Estimated by a model fitted to DFT

face-centered cubic Al(110) on a tetragonal CdSnP2(100) substrate by surrogate r2SCAN+rVV10 (remark: this method failed a lab check: work of separation) => W_sep 1.2 J m⁻²
Ce(001) deposited on C40-type NbSi2(0001) by surrogate r2SCAN+rVV10 (remark: this method has passed no lab check, and failed one on pairs that react) => W_sep 2.96 J m⁻²
cubic ZnSe(100) on an α-SeO2(100) substrate by surrogate r2SCAN+rVV10 => W_sep 0.43 J m⁻²
P63/mmc MnBi(10-10) on P-4m2 InGaSb2(001) [zincblende (100)] by surrogate r2SCAN+rVV10 (remark: this method failed a lab check: work of separation) => W_sep 0.83 J m⁻²
cubic ScPd3(100) on an orthorhombic LaYO3(100) substrate by surrogate r2SCAN+rVV10 (remark: this method failed a lab check: work of separation) => W_sep 1.81 J m⁻²
tetragonal MoSi2(001) on a tetragonal HgCdTe2(100) [zincblende (110)] substrate by surrogate r2SCAN+rVV10 (remark: this method failed a lab check: work of separation) => W_sep 0.93 J m⁻²
Cmcm CrB(111) on I4/mmm TaNi2(001) by surrogate r2SCAN+rVV10 => W_sep 4.73 J m⁻²
tetragonal CaMoO4(101) on a tetragonal Ca2ZnN2(110) substrate by surrogate r2SCAN+rVV10 => W_sep 1.12 J m⁻²
tetragonal Mo2N(100) on a tetragonal AlInAs2(001) [zincblende (100)] substrate by surrogate r2SCAN+rVV10 (remark: this method failed a lab check: work of separation) => W_sep 1.66 J m⁻²
cubic HoTe(100) on an orthorhombic GaO2H(100) substrate by surrogate r2SCAN+rVV10 (remark: this method failed a lab check: work of separation) => W_sep 0.74 J m⁻²
rhombohedral KErTe2(10-14) on a cubic CdTe(110) substrate by surrogate r2SCAN+rVV10 => W_sep 0.46 J m⁻²
orthorhombic Mo2C(101) on a rhombohedral HgIn(10-14) substrate by surrogate r2SCAN+rVV10 => W_sep 2.73 J m⁻²